1. BaMg7Al5P2Rh (P4/mmm): ML-r2SCAN meta-GGA modulus of hydrostatic compression 62 GPa
2. SrCo2C2 (Cc): ML-r2SCAN meta-GGA modulus of hydrostatic compression 135 GPa
3. Ga4CoPt (I422): ML-r2SCAN meta-GGA modulus of hydrostatic compression 120 GPa
4. YbSi16Ni10As2 (C2/m): ML-r2SCAN meta-GGA modulus of hydrostatic compression 148 GPa
5. La35Sc5Zn16Sb8 (P2/m): ML-r2SCAN meta-GGA modulus of hydrostatic compression 44 GPa
6. Ti2Al4Ge2RhAu (P-3m1): ML-r2SCAN meta-GGA modulus of hydrostatic compression 121 GPa
7. Ca2Au2HfP (P3m1): ML-r2SCAN meta-GGA modulus of hydrostatic compression 67 GPa
8. SrPdTeO6 (P312): ML-r2SCAN meta-GGA modulus of hydrostatic compression 99 GPa
9. Sn5PtMo4 (P4/mmm): ML-r2SCAN meta-GGA modulus of hydrostatic compression 136 GPa
10. LaScZnIn (F-43m): ML-r2SCAN meta-GGA modulus of hydrostatic compression 61 GPa
11. Sr3Ca2In2Sb3N15 (P2/m): ML-r2SCAN meta-GGA modulus of hydrostatic compression 89 GPa
12. Sr15B3Sb3Pd7Pt5 (P21/m): ML-r2SCAN meta-GGA modulus of hydrostatic compression 48 GPa
13. Ca2MnGa4Ge2 (I4/mmm): ML-r2SCAN meta-GGA modulus of hydrostatic compression 60 GPa
14. Ir4PtIn5 (P4/mmm): ML-r2SCAN meta-GGA modulus of hydrostatic compression 190 GPa
15. Mn7MoO16 (P2/m): ML-r²SCAN+U modulus of hydrostatic compression 147 GPa
16. Ba3SrSb2O9 (F-43m): ML-r2SCAN meta-GGA modulus of hydrostatic compression 105 GPa
17. RhPd3P8 (R-3): ML-r2SCAN meta-GGA modulus of hydrostatic compression 157 GPa
18. BaYIO6 (P312): ML-r2SCAN meta-GGA modulus of hydrostatic compression 74 GPa
19. MgLaPd2Sb2 (P-3m1): ML-r²SCAN+rVV10 modulus of hydrostatic compression 86 GPa
20. Sc4ZnGa3 (R-3m): ML-r2SCAN meta-GGA modulus of hydrostatic compression 85 GPa
21. Sr2LiY2Cu4Pt (I4mm): ML-r2SCAN meta-GGA modulus of hydrostatic compression 49 GPa
22. UTaC2 (P21/m): ML-r2SCAN meta-GGA modulus of hydrostatic compression 229 GPa
23. BaMnAs2O8 (Cm): ML-r²SCAN+U modulus of hydrostatic compression 59 GPa
24. Y2In5Ge (Pmmm): ML-r2SCAN meta-GGA modulus of hydrostatic compression 62 GPa
25. Zr3ScPt4 (P4/mmm): ML-r2SCAN meta-GGA modulus of hydrostatic compression 170 GPa
26. Rb2BeBr4 (Pnma): ML-r²SCAN+rVV10 modulus of hydrostatic compression 16 GPa
27. CaCu3V2O8(OH)2 (C2/m): ML-r2SCAN meta-GGA modulus of hydrostatic compression 86 GPa
28. Y9ON6F5 (Cm): ML-r2SCAN meta-GGA modulus of hydrostatic compression 122 GPa
29. Sc3Ta5CrCu21Ge6 (R-3m): ML-r2SCAN meta-GGA modulus of hydrostatic compression 156 GPa
30. C12H14N4O4Mg (C2/c): ML-r²SCAN+rVV10 modulus of hydrostatic compression 16 GPa
31. Ti3TcIn2 (P4/mmm): ML-r2SCAN meta-GGA modulus of hydrostatic compression 123 GPa
32. W3NbS2Se2 (Pmmm): ML-r²SCAN+rVV10 modulus of hydrostatic compression 48 GPa